Estimated by a model fitted to DFT

cubic PtSn<sub>2</sub>(111) deposited on AlB2-type YSi<sub>2</sub>(11-20) was studied in estimated r2SCAN+rVV10, where its work of separation W<sub>sep</sub> equals 1.07 J/m².
Within estimated r2SCAN+rVV10, L12 VIr<sub>3</sub>(111) deposited on rhombohedral Sr<sub>2</sub>NBr(0001) (remark: this method failed a lab check: work of separation) is found to have a work of separation W<sub>sep</sub> of 0.4 J/m².
P63/mmc Ta2GaC(0001) on P42/mnm MoO2(101) was studied in estimated r2SCAN+rVV10, where its work of separation W<sub>sep</sub> equals 3.8 J/m².
Within estimated r2SCAN+rVV10, rhombohedral Ni<sub>3</sub>S<sub>2</sub>(21-31) deposited on cubic YB<sub>6</sub>(110) is found to have a work of separation W<sub>sep</sub> of 1.72 J/m².
Within estimated r2SCAN+rVV10, tetragonal FePt(100) deposited on zircon-type CaCrO<sub>4</sub>(100) (remark: this method failed a lab check: work of separation) is found to have a work of separation W<sub>sep</sub> of 1.85 J/m².
fcc Cu(100) deposited on tetragonal Th<sub>2</sub>N<sub>2</sub>Te(103) was studied in estimated r2SCAN+rVV10 (remark: this method failed a lab check: work of separation), where its work of separation W<sub>sep</sub> equals 1.62 J/m².
orthorhombic BaAg<sub>2</sub>(011) deposited on orthorhombic ZrSi(001) was studied in estimated r2SCAN+rVV10, where its work of separation W<sub>sep</sub> equals 1.4 J/m².
hexagonal Pt<sub>2</sub>Ge(11-21) deposited on tetragonal TiGa<sub>3</sub>(101) was studied in estimated r2SCAN+rVV10, where its work of separation W<sub>sep</sub> equals 3.09 J/m².